Machine-learning estimates, not calculations

* cubic ScPd₃(100) on fcc Au(100): ML-predicted r2SCAN+rVV10 work of interfacial separation 4 J m⁻²
* Bi(0001) on top of Li₃PO₄(010): ML-predicted r2SCAN+rVV10 (remark: this method failed a lab check: a work of adhesion's change between two substrates) work of separation (WoS) 0.3 J m⁻²
* tetragonal BaNb₄O₆(100) on orthorhombic VB(111): ML-predicted r2SCAN+rVV10 work of interfacial separation 3.4 J m⁻²
* hexagonal Li₃As(10-11) on orthorhombic Zn₂SnO₄(100) [spinel (110)]: ML-predicted r2SCAN+rVV10 work of interfacial separation 2 J m⁻²
* rhombohedral LaSb₅O₁₂(10-14) on rhombohedral RbDyO₂(10-14): ML-predicted r2SCAN+rVV10 work of interfacial separation 1 J m⁻²
* tetragonal CoGa₃(111) on trigonal Ti₃O(0001): ML-predicted r2SCAN+rVV10 work of interfacial separation 3.8 J m⁻²
* A15 Nb₃Te(111) on cubic ZnS(111)A: ML-predicted r2SCAN+rVV10 (remark: this method failed a lab check: work of separation) work of interfacial separation 2.3 J m⁻²
* tetragonal BaNb₄O₆(100) on tetragonal NbP(001): ML-predicted r2SCAN+rVV10 work of interfacial separation 3.4 J m⁻²
* orthorhombic Cr₃C₂(001) on tetragonal AgGaSe₂(101): ML-predicted r2SCAN+rVV10 (remark: this method failed a lab check: work of separation) work of interfacial separation 2.3 J m⁻²
* hexagonal Cd(0001) on β-FeSi₂(110): ML-predicted r2SCAN+rVV10 (remark: this method failed a lab check: work of separation) work of interfacial separation 1.5 J m⁻²
* Fm-3m Ir2P(110) on I41/amd Mo2N(001): ML-predicted r2SCAN+rVV10 work of interfacial separation 3.4 J m⁻²
* hexagonal NbN(10-12) on tetragonal Zr₃Te(100): ML-predicted r2SCAN+rVV10 work of interfacial separation 4.2 J m⁻²
* Ruddlesden-Popper Ba₂ZrS₄(001) on rock-salt KI(100): ML-predicted r2SCAN+rVV10 work of interfacial separation 0.5 J m⁻²
* tetragonal Y₂Ge₂O₇(100) on wurtzite CuI(10-10): ML-predicted r2SCAN+rVV10 work of interfacial separation 0.6 J m⁻²
* Pm-3m ScAl3(100) on I4/mcm Ta2B(101): ML-predicted r2SCAN+rVV10 work of interfacial separation 4 J m⁻²
* orthorhombic Ag₃Sn(001) on L12 NbIr₃(100): ML-predicted r2SCAN+rVV10 work of interfacial separation 3.4 J m⁻²
* β′-NbRu(110) on orthorhombic ScGe(001): ML-predicted r2SCAN+rVV10 work of interfacial separation 3.1 J m⁻²
* orthorhombic Cr₃C₂(001) on cubic ScAs(100): ML-predicted r2SCAN+rVV10 work of interfacial separation 2.9 J m⁻²
* cubic SrMg(111) on ferroelectric orthorhombic HfO₂(210): ML-predicted r2SCAN+rVV10 (remark: this method failed a lab check: work of separation) work of interfacial separation 1.7 J m⁻²
* zircon-type NbBO₄(110) on hexagonal SrAgP(10-10): ML-predicted r2SCAN+rVV10 work of interfacial separation 0.5 J m⁻²
* fluorite-type PtIn₂(111) on cubic AlAs(110): ML-predicted r2SCAN+rVV10 (remark: this method failed a lab check: work of separation) work of interfacial separation 1 J m⁻²
* orthorhombic NiGe(101) on monoclinic LaTaO₄(100): ML-predicted r2SCAN+rVV10 (remark: this method failed a lab check: work of separation) work of interfacial separation 1 J m⁻²
* hexagonal MoTe₂(0001) on rhombohedral CsGeI₃(11-20): ML-predicted r2SCAN+rVV10 work of interfacial separation 0.2 J m⁻²
* orthorhombic ScGe(001) on fcc Ag(110): ML-predicted r2SCAN+rVV10 work of interfacial separation 1.7 J m⁻²
* fcc Co(111) on cubic LaRu₂(100): ML-predicted r2SCAN+rVV10 work of interfacial separation 3.5 J m⁻²
* bcc W(110) on trigonal HfSe₂(0001): ML-predicted r2SCAN+rVV10 (remark: this method failed a lab check: work of separation) work of interfacial separation 1.1 J m⁻²